{"formula": "Ti2AlN(0001)/tungsten diselenide (0001) stack", "xc": "ML-r²SCAN+rVV10", "shortest distance across [Å]": 2.52}